Estimated by a model fitted to DFT

| Formula | Functional | Remark | W_sep [J/m²] |
|---|---|---|---|
| Co(0001)/NbN(110) (rock salt structure) | surrogate r2SCAN+rVV10 | this method has passed no lab check, and failed one on pairs that react | 3.8 |
| Ti₃InN(111) (Pm3̄m) on a SrZrO₃(100) (Pm3̄m) substrate | surrogate r2SCAN+rVV10 | this method failed a lab check: work of separation | 1.9 |
| Cmce Ga(001) on R-3m Pt3Te4(0001) | surrogate r2SCAN+rVV10 | - | 0.7 |
| AlTi₄N₃(0001) (P6₃/mmc) on a CaMg₂Sb₂(101̄1) (P3̄m1) substrate | surrogate r2SCAN+rVV10 | this method failed a lab check: work of separation | 2 |
| NdZn(100) (Pm3̄m) on a Ti₆Ge₅(010) (Ibam) substrate | surrogate r2SCAN+rVV10 | - | 2.7 |
| Fm-3m SrO(100) on P4/nmm BiOI(001) | surrogate r2SCAN+rVV10 | - | 0.3 |